Predictions of a model fitted to DFT for possibly hypothetical materials (not calculations).

ML-r2SCAN run on Y3GaO6 [R-3] finished: zero-point energy = 61 meV per atom
ML-r2SCAN run on AlSb₂RhO₈ [P3, No. 143] finished: zero-point energy = 80 meV per atom
ML-r2SCAN run on AgGa₂SbS₂ [I-4m2, No. 119] finished: zero-point energy = 31 meV per atom
ML-r2SCAN+rVV10 run on Cs2NaTaTe4 [P-1] finished: zero-point energy = 17 meV per atom
ML-r2SCAN+rVV10 run on SrPbSe₂ [I4₁/amd, No. 141] finished: zero-point energy = 18 meV per atom
ML-r2SCAN run on HgMg3Se4 [Pmn21] finished: zero-point energy = 31 meV per atom
ML-r2SCAN+rVV10 run on Ti₄TlInS₁₀ [R-3m, No. 166] finished: zero-point energy = 40 meV per atom
ML-r2SCAN run on Sc6Ni7 [I-42m] finished: zero-point energy = 32 meV per atom
ML-r2SCAN run on TbB₆ [Pm-3m, No. 221] finished: zero-point energy = 111 meV per atom
ML-r2SCAN run on In2Fe2TeSe3 [P1] finished: zero-point energy = 24 meV per atom
ML-r2SCAN run on Sr₈Co₂PNO₁₆ [P-1, No. 2] finished: zero-point energy = 64 meV per atom
ML-r2SCAN run on Hf₇SiNiP₈ [P-6m2, No. 187] finished: zero-point energy = 41 meV per atom
ML-r2SCAN+U run on Co2VO(PO4)2 [I4cm] finished: zero-point energy = 88 meV per atom
ML-r2SCAN+U run on BeMnAl₂O₆ [R3, No. 146] finished: zero-point energy = 93 meV per atom
ML-r2SCAN run on Lu₂GeO₅ [Pnma, No. 62] finished: zero-point energy = 67 meV per atom
ML-r2SCAN run on Li₆Zn₂(CO₃)₄(SO₄) [Fd-3, No. 203] finished: zero-point energy = 100 meV per atom
ML-r2SCAN run on Zr₂Zn [I4/mmm, No. 139] finished: zero-point energy = 25 meV per atom
ML-r2SCAN run on Nd₃PtLuO₇ [P6₃, No. 173] finished: zero-point energy = 54 meV per atom
ML-r2SCAN run on wurtz-stannite Ag₂CdGeS₄ finished: zero-point energy = 34 meV per atom
ML-r2SCAN run on HoCrO₄Cl [C2/m, No. 12] finished: zero-point energy = 66 meV per atom
ML-r2SCAN run on LiGd₈Cu₇Te₄Se₄O₈ [C2/c, No. 15] finished: zero-point energy = 35 meV per atom
ML-r2SCAN+rVV10 run on LiAuSe [Fddd] finished: zero-point energy = 29 meV per atom
ML-r2SCAN run on BiGa₃(AlO₃)₄ [R32, No. 155] finished: zero-point energy = 78 meV per atom
ML-r2SCAN run on VAl2 [Immm] finished: zero-point energy = 51 meV per atom